These calculated values have been blurred a little, so none is exact.

For sample 9 of silicon contacted by amorphous Ti0.50Si0.50 with the Si atom at site 4 of plane 2 (adjacent to 2 Ti and 4 Si) replaced by In, we find the approximate r2SCAN (VASP, relaxed) bulk-to-site segregation energy to be -1.94 eV.
[approximate HSE] The (-/2-) defect level above the top of the valence band for the V_Ga defect in CuAu-I ordered As2GaIn (ordered alloy) (remark: v_Ga can rearrange into a lower defect) is 0.53 eV.
Question: For Sb2S3(100) [Pnma] on top of Bi2GeTe4(0001) [R-3m], what is the ΔEv (Sb2S3 relative to Bi2GeTe4) in approximate r2SCAN+rVV10 with HSE06 band edges? Answer: -0.55 eV.
Evaluating the binding energy of the complex (positive = bound) for neutral pair from neutral constituents for the Zr_In–Ge_In complex in bixbyite indium oxide with approximate HSE gives -0.65 eV.
Q: What is the approximate r²SCAN metastable (3-/4-) defect level above the top of the valence band for the O_i–O_i complex in sapphire (alumina) (remark: O_i–O_i(-4) may not be converged)? A: about 3.3 eV.
For a system consisting of Sb substituting for Ge in the amorphous Ti0.50(Si,Ge)0.50 contact film on Si0.5Ge0.5 (site 6 with 5 Ti, 1 Ge and 1 Si neighbors, wide sample 4), the approximate r2SCAN (VASP, relaxed, k points: 3, spin orbit: False) bulk-to-site segregation energy is -0.8 eV.
Density functional theory with approximate r²SCAN puts the ΔE for solute transfer (bulk InP → bulk In0.5Ga0.5As) for interstitial Cu at the In0.5Ga0.5As/InP(001) interface (2D concentration of 1.43×10¹⁴ atoms per cm²) at -0.1 eV.
For reference, the approximate HSE (0/-) defect level below the bottom of the conduction band for the Sc_Hf–Mg_Hf complex in HZO (Pc, ordered alloy) (remark: the host may rearrange around Mg_Hf–Sc_Hf(0)) is 4.52 eV.
The approximate HSE number for the binding energy of the complex (positive = bound) for neutral pair from neutral constituents of the Ta_Hf–Mg_Hf complex in hafnium oxide (Pca21) (remark: the host may rearrange around Mg_Hf(0)) is about 3.63 eV.
We report the approximate HSE binding energy of the complex (positive = bound) for N_O⁴⁺ + Zr_Ga⁺ → (N_O–Zr_Ga)⁵⁺ for the Zr_Ga–N_O complex in monoclinic gallium oxide (remark: N_O–Zr_Ga(+5) may not be converged; the host may rearrange around N_O–Zr_Ga(+5)) as about -2.97 eV.
Method: approximate r2SCAN+rVV10 with HSE06 band edges; property: ΔEv (B relative to HfGeO4); structure: B(01-12) [R-3m] on top of HfGeO4(001) [I41/a]; value: 4.63 eV.
